Machine-learning estimates, not calculations

cubic YH2(110) deposited on rhombohedral Al2O3(01-12) / estimated r2SCAN+rVV10 (remark: this method failed a lab check: work of separation) / work of separation 1.35 J m-2
tetragonal Gd2BiO2(001) deposited on cubic PrHg(110) / estimated r2SCAN+rVV10 / work of separation 2.01 J m-2
Fm-3m KBr(100) on I-43d Bi4Si3O12(100) / estimated r2SCAN+rVV10 / work of separation 0.51 J m-2
cubic CoGa(110) deposited on cubic ThP(100) / estimated r2SCAN+rVV10 / work of separation 2.18 J m-2
trigonal Ge2Sb2Te5(0001) deposited on rhombohedral B(01-12) / estimated r2SCAN+rVV10 / work of separation 2.07 J m-2
trigonal TiTe2(0001) deposited on cubic CdF2(111) / estimated r2SCAN+rVV10 (remark: this method failed a lab check: work of separation) / work of separation 0.38 J m-2
orthorhombic Fe3C(010) deposited on cubic TiRe(110) / estimated r2SCAN+rVV10 / work of separation 4.98 J m-2
cubic Nb(100) deposited on orthorhombic RuB2(110) / estimated r2SCAN+rVV10 / work of separation 4.74 J m-2
orthorhombic TiB(101) deposited on cubic LuIr2(111) / estimated r2SCAN+rVV10 / work of separation 4.85 J m-2
orthorhombic Y3Ge5(001) deposited on rhombohedral B13C2(01-15) / estimated r2SCAN+rVV10 / work of separation 2.68 J m-2
trigonal Ti2O(01-11) deposited on tetragonal Mo3B2(110) / estimated r2SCAN+rVV10 / work of separation 4.48 J m-2
trigonal Hf2N2S(0001) deposited on cubic Mg2Sn(111) / estimated r2SCAN+rVV10 / work of separation 0.9 J m-2
cubic TiRe(110) deposited on orthorhombic Cu2GeTe3(010) / estimated r2SCAN+rVV10 / work of separation 2.48 J m-2
Ni(111) on Ga2O3(11−20) (corundum type) / estimated r2SCAN+rVV10 (remark: this method failed a lab check: a work of adhesion's change between two substrates) / work of separation 1.59 J m-2
cubic Co2FeAl(111) deposited on cubic LiF(100) / estimated r2SCAN+rVV10 (remark: this method failed a lab check: work of separation) / work of separation 0.33 J m-2
tetragonal Sr2TiO4(001) deposited on orthorhombic BaCu2Se2(100) / estimated r2SCAN+rVV10 / work of separation 1.09 J m-2
orthorhombic BaPbO3(110) deposited on rhombohedral RbDyO2(0001) / estimated r2SCAN+rVV10 / work of separation 0.84 J m-2
tetragonal CuPN2(100) deposited on orthorhombic Sn2S3(001) / estimated r2SCAN+rVV10 / work of separation 1.03 J m-2
trigonal Te(10-10) deposited on rhombohedral Al4C3(0001) / estimated r2SCAN+rVV10 / work of separation 0.43 J m-2
Pt(001) on HfSi(111) (FeB structure) / estimated r2SCAN+rVV10 (remark: this method has passed no lab check, and failed one on pairs that react) / work of separation 5.11 J m-2
hexagonal YCo5(0001) deposited on rhombohedral Bi3Se4(0001) / estimated r2SCAN+rVV10 / work of separation 2.28 J m-2
orthorhombic ZrSi(010) deposited on cubic BaMoO3(100) / estimated r2SCAN+rVV10 / work of separation 1.83 J m-2
rhombohedral Ni3C(11-23) deposited on orthorhombic BiInO3(010) / estimated r2SCAN+rVV10 (remark: this method failed a lab check: work of separation) / work of separation 1.77 J m-2
cubic GaN(100) deposited on tetragonal Sr4P2O(110) / estimated r2SCAN+rVV10 / work of separation 2.28 J m-2
I4/mcm CoSn2(100) on R-3m Bi(0001) / estimated r2SCAN+rVV10 / work of separation 0.67 J m-2
cubic TbHg(100) deposited on monoclinic Y2Si2O7(110) / estimated r2SCAN+rVV10 (remark: this method failed a lab check: work of separation) / work of separation 1.54 J m-2
rhombohedral RbNdO2(0001) deposited on cubic BP(111)B / estimated r2SCAN+rVV10 / work of separation 0.71 J m-2
I41/amd Sn(101) on Fm-3m RbH(100) / estimated r2SCAN+rVV10 (remark: this method failed a lab check: work of separation) / work of separation 0.47 J m-2
tetragonal Ni2B(110) deposited on monoclinic Ni3Sn4(20-1) / estimated r2SCAN+rVV10 / work of separation 3.33 J m-2
cubic CoSi2(110) deposited on trigonal Tm2O2S(01-11) / estimated r2SCAN+rVV10 (remark: this method failed a lab check: work of separation) / work of separation 1.33 J m-2
cubic FeRh(100) deposited on cubic CoGa(110) / estimated r2SCAN+rVV10 / work of separation 4 J m-2
cubic Dy2O3(110) deposited on monoclinic Sr2B2O5(001) / estimated r2SCAN+rVV10 / work of separation 2.01 J m-2